Estimated by a model fitted to DFT

With ML-estimated HSE06, we obtain for a complex of a C interstitial and interstitial Mn in quartz-type GeO2 a binding energy (positive if they attract) (C_i(+2) + Mn_i(+2) → C_i–Mn_i(+4)) of -2.08 eV. With surrogate HSE06, we obtain for the nearest-neighbour pair of one Cu atom in an interstitial position and interstitial F in 4H-SiC (P63mc) a E_B (neutral) of 3.64 eV. With ML-HSE06, we obtain for Mg on the La sublattice immediately neighbouring Ca on the La sublattice in A-type La2O3 a charge-neutral pair binding energy of 0.63 eV. Calculations on Cu on Ga's site next to interstitial O in wurtzite GaN (P63mc) with estimated HSE06 yield a binding energy (positive if they attract) (between neutral defects) of 1.11 eV. With surrogate HSE06, we obtain for the As_O-Ti_Al complex in sapphire (Al2O3) a binding energy of the +1 complex of 0.66 eV. Calculations on a complex of a scandium atom occupying a boron site and a scandium atom occupying a boron site in cubic BAs (F-43m) with surrogate HSE06 yield a binding energy (attraction positive) for Sc_B(0) + Sc_B(0) + h⁺ → Sc_B–Sc_B(+1) of 0.01 eV. With surrogate HSE06, we obtain for the Ag_Si substitutional defect adjacent to the Te-on-Si substitution in diamond cubic Si a fixed-charge binding energy (q = +2) of 0.98 eV. With surrogate HSE06, we obtain for a single Bi atom replacing Si directly beside B occupying one Ge site in zinc-blende SiGe (F-43m) (an ordered alloy) an energy gain upon B_Ge(-1) + Bi_Si(+1) → B_Ge–Bi_Si(0) of 0.59 eV. Calculations on Ag on In's site next to Hf on In's site in bixbyite In2O3 with ML-predicted HSE06 yield a binding energy (Fermi level at the conduction band's bottom) of 0.94 eV. Calculations on a nearest-neighbor pair of a S atom occupying a Te site and Ca in place of one Zn atom in ZnTe (F-43m) with ML-estimated HSE06 yield a binding energy (positive if they attract) (Fermi level at mid-gap) of 0.4 eV. Calculations on a single O interstitial immediately neighbouring the Sn-on-Hf substitution in polar orthorhombic HfO2 with surrogate HSE06 yield a binding energy of the +2 complex of 0.2 eV. Calculations on the Cl_N-Nb_B complex in h-BN (P63/mmc) with ML-estimated HSE06 yield a charge-conserving binding energy for Cl_N(+2) + Nb_B(0) → Cl_N–Nb_B(+2) of 1.46 eV. With ML-estimated HSE06, we obtain for a nearest-neighbor pair of an In atom occupying a Ge site and I in place of one Ge atom in diamond-cubic Ge a pair binding energy for a Fermi level at the conduction band's bottom of 0.93 eV. With surrogate HSE06, we obtain for a complex of one Al atom in place of a host Ga atom and an interstitial Cl atom at nearest-neighbour separation in zinc-blende GaAs a binding energy (positive if they attract) (Fermi level at the valence band's top) of 0.28 eV. With ML-HSE06, we obtain for the Ca_Al substitutional defect next to Mn substituting for Al in wurtzite AlN an equilibrium binding energy at the conduction band's bottom of -0.51 eV. With surrogate HSE06, we obtain for a complex of beryllium on the tin site and a Fe_i interstitial in α-SnO an equilibrium binding energy at the conduction band's bottom of 1.8 eV. With ML-estimated HSE06, we obtain for the B_Mg-Cr_i complex in B1 MgO a binding energy of the complex formed via B_Mg(+1) + Cr_i(+1) → B_Mg–Cr_i(+2) of 1 eV. Calculations on I occupying one O site in the first coordination shell of one N atom in place of a host O atom in α-quartz SiO2 with surrogate HSE06 yield a neutral binding energy of 3.84 eV. With ML-estimated HSE06, we obtain for interstitial H beside substitutional Ti on the Zn sublattice in wurtzite ZnO a binding energy (positive if they attract) (Ti_Zn(+2) + H_i(+1) → Ti_Zn–H_i(+3)) of -0.92 eV. Calculations on Si at a N site beside In replacing a Si atom in β-Si3N4 with ML-estimated HSE06 yield a binding energy of the -2 complex of -0.49 eV. Calculations on the V_P-O_i complex in zinc-blende GaP with ML-HSE06 yield an energy lowering upon pairing, v_P(-1) + O_i(0) → v_P–O_i(-1) of 1.32 eV. With surrogate HSE06, we obtain for Na substituting for In and a single Al atom replacing Zn side by side in InGaZnO4 (P2/m) (an ordered alloy) a binding energy of the complex formed via Al_Zn(+1) + Na_In(-1) → Al_Zn–Na_In(0) of 0.46 eV. With ML-predicted HSE06, we obtain for the C_O substitutional defect adjacent to a single Be atom replacing Hf in HfSiO4 (I41/amd) a binding energy with the Fermi level at the conduction band's bottom of -1.35 eV. With ML-predicted HSE06, we obtain for Mn occupying one In site in the first coordination shell of Mg substituting for In in zinc-blende InP (F-43m) a complex binding energy with E_F at mid-gap of -0.13 eV. Calculations on the Mg-on-Sn substitution paired with a single Ti atom replacing Sn at nearest-neighbour distance in rutile SnO2 (P42/mnm) with ML-predicted HSE06 yield a binding energy when E_F lies at the valence band's top of 0.48 eV. Calculations on Si occupying one Sr site in the first coordination shell of Al substituting for Ti in tetragonal SrTiO3 (I4/mcm) with ML-HSE06 yield a defect-pair binding energy for Al_Ti(-1) + Si_Sr(+2) → Al_Ti–Si_Sr(+1) of 0.18 eV. With estimated HSE06, we obtain for the Cu_i-H_i pair in anatase TiO2 (I41/amd) a binding energy (positive if they attract) (Cu_i(+1) + H_i(+1) → Cu_i–H_i(+2)) of 0.04 eV. With surrogate HSE06, we obtain for Fe on C's site next to N on C's site in cubic diamond (C) a E_B (neutral) of 3.38 eV. With estimated HSE06, we obtain for a nearest-neighbor pair of Y replacing a Ga atom and N at an O site in monoclinic Ga2O3 a complex binding energy for total charge -1 of -0.36 eV. Calculations on a nearest-neighbor pair of a Cu_i interstitial and a cadmium atom at an interstitial site in zinc-blende CdTe (F-43m) with ML-HSE06 yield a binding energy at E_F = mid-gap of -0.5 eV.